Surrogate-model predictions

rhombohedral CuAlO2 (01-12) deposited on orthorhombic BaZnOS (010)
functional: estimated r2SCAN+rVV10
ideal work of separation (W_sep): 0.93 J m-2

cubic Ir (110) deposited on cubic Pd3Sn (110)
functional: estimated r2SCAN+rVV10
ideal work of separation (W_sep): 4.95 J m-2

rhombohedral PdCoO2 (01-12) deposited on face-centered cubic Al (110)
functional: estimated r2SCAN+rVV10
ideal work of separation (W_sep): 2.7 J m-2

hexagonal Dy (0001) deposited on cubic HfO2 (110)
functional: estimated r2SCAN+rVV10
remark: this method failed a lab check: work of separation
ideal work of separation (W_sep): 2.17 J m-2

oP10-CrB4 (100) deposited on fcc Cu (100)
functional: estimated r2SCAN+rVV10
ideal work of separation (W_sep): 3.62 J m-2

Fddd TiSi2(001) on F-43m BeTe(100)
functional: estimated r2SCAN+rVV10
remark: this method failed a lab check: work of separation
ideal work of separation (W_sep): 1.61 J m-2

hexagonal Nb2AlC (0001) deposited on hexagonal Zr (10-10)
functional: estimated r2SCAN+rVV10
ideal work of separation (W_sep): 4.19 J m-2

cubic ErAuSn (110) deposited on tetragonal ZnGeAs2 (110)
functional: estimated r2SCAN+rVV10
ideal work of separation (W_sep): 1.61 J m-2

cubic PtP2 (110) deposited on cubic Co3O4 (110)
functional: estimated r2SCAN+rVV10
ideal work of separation (W_sep): 2.22 J m-2

CaFe2O4-type SrY2O4 (001) deposited on rhombohedral AlF3 (01-12)
functional: estimated r2SCAN+rVV10
ideal work of separation (W_sep): 1.28 J m-2

rhombohedral La4Ti3O12 (0001) deposited on trigonal CaMg2Bi2 (0001)
functional: estimated r2SCAN+rVV10
ideal work of separation (W_sep): 1.12 J m-2

Pa-3 PdSb2(111) on P6322 BaAl2O4(0001)
functional: estimated r2SCAN+rVV10
remark: this method failed a lab check: work of separation
ideal work of separation (W_sep): 0.88 J m-2

tetragonal CuMnAs (100) deposited on TiO2 (100) [P4_2/mnm]
functional: estimated r2SCAN+rVV10
remark: this method failed a lab check: work of separation
ideal work of separation (W_sep): 0.93 J m-2

L12-ordered CuAu3 (110) deposited on tetragonal MnIr (110)
functional: estimated r2SCAN+rVV10
ideal work of separation (W_sep): 3.6 J m-2

hexagonal WC (10-10) deposited on face-centered cubic Au (111)
functional: estimated r2SCAN+rVV10
ideal work of separation (W_sep): 2.35 J m-2

P63/mmc CuAlO2(10-10) on Pnnm InS(100)
functional: estimated r2SCAN+rVV10
ideal work of separation (W_sep): 0.49 J m-2

inverse perovskite Ti3AlN (110) deposited on tetragonal PdHg (101)
functional: estimated r2SCAN+rVV10
ideal work of separation (W_sep): 3.36 J m-2

tetragonal AlGaAs2 (100) [zincblende (110)] deposited on cubic ZnAl2O4 (110)
functional: estimated r2SCAN+rVV10
ideal work of separation (W_sep): 1.69 J m-2

orthorhombic ScSi (010) deposited on cubic LaMg (110)
functional: estimated r2SCAN+rVV10
ideal work of separation (W_sep): 1.64 J m-2

orthorhombic NiGe (101) deposited on orthorhombic SiSe2 (010)
functional: estimated r2SCAN+rVV10
remark: this method failed a lab check: work of separation
ideal work of separation (W_sep): 0.54 J m-2

Pm-3m VRh3(111) on Pm-3m NdCd(110)
functional: estimated r2SCAN+rVV10
ideal work of separation (W_sep): 3.4 J m-2

Cd (0001)/Al2O3 (0001) (corundum structure)
functional: estimated r2SCAN+rVV10
remark: this method failed a lab check: a work of adhesion's change between two substrates
separation work: 0.63 J m-2

monoclinic MoTe2 (001) deposited on face-centered cubic Rh (110)
functional: estimated r2SCAN+rVV10
ideal work of separation (W_sep): 1.81 J m-2

tetragonal AlGaAs2 (100) [zincblende (110)] deposited on orthorhombic FeSe2 (101)
functional: estimated r2SCAN+rVV10
ideal work of separation (W_sep): 0.91 J m-2

monoclinic Pb2O3 (10-1) deposited on orthorhombic LaYO3 (100)
functional: estimated r2SCAN+rVV10
ideal work of separation (W_sep): 1.92 J m-2

cubic TiW (111) [bcc (111)] deposited on α-CaF2 (110)
functional: estimated r2SCAN+rVV10
remark: this method failed a lab check: work of separation
ideal work of separation (W_sep): 1.33 J m-2

PuBr3-type DyCl3 (001) deposited on skutterudite IrAs3 (110)
functional: estimated r2SCAN+rVV10
ideal work of separation (W_sep): 0.55 J m-2

tetragonal SnO2 (110) deposited on stannite-type Cu2CdSnTe4 (101)
functional: estimated r2SCAN+rVV10
ideal work of separation (W_sep): 1.07 J m-2

P63/mmc MoTe2(0001) on Cmcm TlI(001)
functional: estimated r2SCAN+rVV10
ideal work of separation (W_sep): 0.3 J m-2

Na(110) on Ti-ended TiB2(0001) (aluminium diboride structure)
functional: estimated r2SCAN+rVV10
remark: this method has passed no lab check, and failed one on pairs that react
separation work: 1.61 J m-2

orthorhombic FeAl3Si2 (100) deposited on tetragonal MgF2 (100)
functional: estimated r2SCAN+rVV10
remark: this method failed a lab check: work of separation
ideal work of separation (W_sep): 0.64 J m-2

Mg (0001)/WSi2 (110) (molybdenum disilicide type)
functional: estimated r2SCAN+rVV10
remark: this method has passed no lab check, and failed one on pairs that react
separation work: 2.1 J m-2